Rough figures, taken from calculations and perturbed at random.

For the metastable E_CBM - E(+1/0) for Si on La's site next to Y on La's site in hexagonal La2O3 (P-3m1), the approximate HSE06 value is 0.09 eV.
For a pair made of interstitial hydrogen and an oxygen interstitial in ordered Hf0.5Zr0.5O2 (Pc, monoclinic, an ordered alloy), the approximate HSE06 metastable E_CBM - E(0/-1) is 4.27 eV.
For reference, the approximate HSE06 metastable E_CBM - E(-1/-2) for a pair made of a sodium atom occupying a zinc lattice site and a sodium atom occupying a zinc lattice site in sphalerite (zinc monosulfide) is about 2.3 eV.
Using approximate HSE06, we find that the metastable E_CBM - E(+3/+2) for a pair made of a boron atom occupying a gallium lattice site and a gallium interstitial in gallium mononitride (GaN) (remark: B_Ga–Ga_i(+3) has rearranged away from the named sites) is about 0.44 eV.
Note that the approximate HSE06 metastable E_CBM - E(+2/+1) for a pair made of a fluorine atom occupying an oxygen lattice site and a missing oxygen atom in wurtzite beryllium monoxide (P63mc, hexagonal) is about 6.54 eV.
In the approximate HSE06 description of a pair made of a carbon atom occupying an oxygen lattice site and a tin atom occupying an indium lattice site in bixbyite diindium trioxide, the metastable E_CBM - E(+3/+2) is about 0.52 eV.
Going by approximate HSE06, the metastable E_CBM - E(-1/-2) for a missing oxygen atom in alpha-aluminum(III) oxide (R-3c, rhombohedral) should be about -0.25 eV.
